Crystal, Space group, Case, Functional, Remark, Result
amorphous Al79As15Ta6 oxide, -, -, an ML model of a learned potential, -, volumetric mass density 3.5 g cm⁻³
B6AsP5, R-3c, at T = 300 K, ML-r²SCAN+rVV10, -, isotopically pure lattice thermal conductivity 217 W m⁻¹ K⁻¹
In0.625Al0.375As/In0.9375Al0.0625P0.625Sb0.375 on InP(001), -, -, ML-HSE06 + SOC, this method failed a lab check, valence band discontinuity ΔE_v (positive if higher in the first layer) -0.5 eV
HgSnF4, C2/c, -, ML-HSE, -, ΔH_f -2.0 eV per atom
crystalline TiZrC2 on amorphous HfO2, -, -, ML-r²SCAN, a learned potential made the glass, rigid work of separation 1.8 J/m²
Pd (001) coating on O-ended delafossite-type PtCoO2 (01−11), -, -, ML-r²SCAN+rVV10, this method failed a lab check, separation work 2.4 J/m²
amorphous In64Ge17Si13Hf6 oxide, -, -, ML-r²SCAN+rVV10, a learned potential made the glass, formation energy E_f -2.1 eV per atom
Mn2FeRh3, P4/mmm, -, ML-GGA-PBEsol, -, bulk resistivity at room temperature 10 micro-ohm cm